Sr7Ga2Ag21Au6(0 0 1) [P4/mmm] by ML-RPBE → E_ad of O using RPBE -0.1 eV
Fe6Cu2Al(11-20) [R-3] by ML-RPBE → E_ad of H using RPBE -0.5 eV
Ti3TcO [P4/nmm], (112) surface by an ML model of the study of adsorption in HSE06 (starting from r2SCAN's structures) → adsorption energy E_ads of H2O calculated with the HSE06 hybrid functional -1.1 eV
La2AgTl(1 1 0) [Fm-3m] by ML-r2SCAN → r2SCAN-calculated sulfur adsorption energy ΔE_S -3.3 eV
La3Co3Bi(1 0 0) [P21/m] by ML-RPBE → ΔE_OH* (RPBE) -1.7 eV
Tl2Cr2US6(0 0 1) [C2/m] by ML-RPBE → E_ad of H using RPBE 0.6 eV
LaTm3S6(0 1 0) [Pccn] by ML-RPBE → E_ad of O using RPBE 0.4 eV
GaCo3Ni15Pt21(10-11) [P-6m2] by an ML model of the study of adsorption in HSE06 (starting from r2SCAN's structures) → adsorption energy E_ads of CO calculated with the HSE06 hybrid functional -1.8 eV
Ti4InZr2(1 3 0) [Cmcm] by an ML model of the study of adsorption in HSE06+D4 (starting from r2SCAN's structures) → HSE06+D4 adsorption energy of nitrogen -3.7 eV
TaNi12Si3(1 0 0) [Im-3m] by ML-BEEF-vdW, on RPBE's structures → ΔE_ads of H* (DFT, BEEF-vdW) -0.7 eV
UCo2Fe2 [I4/mmm], (112) surface by ML-RPBE → E_ad of N using RPBE -1.2 eV
AuSb(0 0 1) [P21/m] by ML-RPBE → E_ad of S using RPBE 0.3 eV
Al4Zn5(1 1 6) [I4/mmm] by ML-r2SCAN → r2SCAN-calculated sulfur adsorption energy ΔE_S -1.6 eV
TaSi(0 0 1) [P4/nmm] by ML-RPBE → ΔE_CO* (RPBE) -0.6 eV
ZnCoNi(0 0 1) [Amm2] by ML-RPBE → ΔE_OH* (RPBE) -0.2 eV
WN(10-10) [P63/mmc] by ML-RPBE → E_ad of N using RPBE -0.4 eV
RbSb2Ir23O14(10-11) [R32] by ML-RPBE → E_ad of H using RPBE -0.6 eV
La2Rh3C2 [P21/c], (100) surface by ML-RPBE → E_ad of H using RPBE -0.5 eV
Al7Ag(1 0 0) [Pmmm] by ML-BEEF-vdW, on RPBE's structures → ΔE_ads of H* (DFT, BEEF-vdW) 0.1 eV
SrOs3RhB4(1 0 -1) [P2] by ML-RPBE → E_ad of H using RPBE -0.6 eV
Dy2Ti2FeSi3B6(10-13) [P-6m2] by ML-RPBE → E_ad of H using RPBE -0.9 eV
IrSi2(1 1 1) [Fm-3m] by ML-r2SCAN → ΔE_ads(CO) at the r²SCAN level -1.2 eV
In2Ga6Re3Si [P42/n], (210) surface by ML-r2SCAN → ΔE_ads(OH) at the r²SCAN level -0.9 eV
Li3HfAl2Pt(1 0 2) [P4/mmm] by ML-RPBE → ΔE_OH* (RPBE) -1.9 eV
SnTa2O6 [C2/c], (110) surface by ML-r2SCAN → ΔE_ads(NH3) at the r²SCAN level -1.0 eV
Mg4TiMn3O11 [I4/mmm], (105) surface by an ML model of the study of adsorption in HSE06+D4 (starting from r2SCAN's structures) → E_ads of H2O (HSE06+D4) -1.2 eV
ScCoSi(1 0 1) [Pnma] by ML-RPBE → E_ad of N using RPBE -1.0 eV
Sc5Re2C7(0 1 0) [Cmmm] by ML-RPBE → ΔE_CO* (RPBE) -1.3 eV
TiCu2Au2 [C2/m], (20-3) surface by ML-RPBE → ΔE_OH* (RPBE) -1.1 eV
NbCr2C2(1 1 0) [Cmcm] by ML-RPBE → E_ad of O using RPBE -1.1 eV
La6AsTe5(1 0 -1) [C2/m] by an ML model of the study of adsorption in HSE06 (starting from r2SCAN's structures) → E_ads(H) from HSE06 0.0 eV
Tc5Al4Ge6 [I4], (110) surface by ML-RPBE → E_ad of C using RPBE 2.1 eV